At the ML-r2SCAN+rVV10 level, a Rh(111)/CaO$_{2}$(001) stack (remark: this method failed a lab check) shows an ideal work of separation (W$_{sep}$) of 2.56 J m-2.

At the ML-r2SCAN+rVV10 level, a Sn$_{3}$MoO$_{6}$(11$\bar{2}$) slab in C2 shows a surface energy σ of 0.38 J m-2.

According to ML-HSE06 hybrid DFT, LaBr$_{2}$F in Pnma has an estimated E$_{g}$ of 5.12 eV.

At the ML-r2SCAN meta-GGA level, AlSiP in P3m1 shows a static dielectric constant κ of 10.3.